Estimates, from a fitted model

Columns: ML-estimated electrical resistivity [μΩ-cm]; ML-estimated Debye temperature Θ_D [kelvin]
GdGe2Au2: 43 210
Cl1 Se6 Ta3: 290 189
Ga1 Pt1 Si1: 39 260
B8 Ta7 W3: 25 531
Hf4TiN5: 25 473
Gd2 V1: 180 195
SrFe2Sb1.32P0.68: 210 266
Ge3 In1 V1 (Pbcm, #57): 120 311
Bi1 Na1 S1: 120 171
C1 Ga2 Nb2: 59 413
Au2 N1 Yb1 (Fm-3m, #225): 58 180
TmZn2Si2 (I4/mmm): 34 360
B1 Pt1 Zr1: 120 351
Sc2Ho0.08Co0.92In: 39 320
Ge1 Si2 Ti3: 54 589
K1 Mo1 N2: 80 332
Cr2Ga2C: 80 444
Al4 C4 Ti1 (P-3m1, #164): 80 782
B2 La1 N1 Ni2: 33 460
Ni0.7Rh0.38Ge: 38 358
CeZn0.6In3.4Pt: 40 215